Estimates from a network trained on simulations for known or invented materials (not first-principles results).

* ReIr7 (Fm-3m, cubic): ML-DFT-r2SCAN longitudinal wave velocity 5.74 km s⁻¹
* Mg8RuCo2 (Immm, orthorhombic): ML-DFT-r2SCAN solar absorptance αs (opaque) 39.9 %
* B18H20O2 (P-1, triclinic): ML-r2SCAN+rVV10 splitting of the top two valence bands 0.014 eV
* C14H16O5 (P-1): ML-r2SCAN+rVV10 predicted minimum direct energy gap 3.10 eV